# Machine-learning estimates for known or invented materials

* LiScS2 (space group I41/amd): ML-DFT-r2SCAN max. phononic bandgap width 0 cm-1
* CdAg2SiS4 (space group I-42m, No. 121): ML-DFT-r2SCAN max. phononic bandgap width 95 cm-1
* NaAsTe2 (space group R-3m, No. 166): ML-r2SCAN+rVV10 max. phononic bandgap width 5 cm-1
* Li3Co2Ta3O12 (space group R-3, No. 148): ML-r2SCAN+U max. phononic bandgap width 34 cm-1
* lithium dimolybdate (space group Cmce, No. 64): ML-DFT-r2SCAN max. phononic bandgap width 164 cm-1
* Lu8Te (space group P-62m, No. 189): ML-DFT-r2SCAN max. phononic bandgap width 3 cm-1
* CaKAsO4 (space group Cmcm, No. 63): ML-DFT-r2SCAN max. phononic bandgap width 278 cm-1
* Mn2Si3O8 (space group C2/m): ML-r2SCAN+U max. phononic bandgap width 0 cm-1
* Ag2Y2Se3S (space group Cm, No. 8): ML-DFT-r2SCAN max. phononic bandgap width 7 cm-1
* RbMoO5PI (space group P4/nmm, No. 129): ML-r2SCAN+U max. phononic bandgap width 269 cm-1
* Li4CaF6 (space group P4/mmm): ML-DFT-r2SCAN max. phononic bandgap width 0 cm-1
* Mg5Y3N (space group P63/mcm): ML-DFT-r2SCAN max. phononic bandgap width 44 cm-1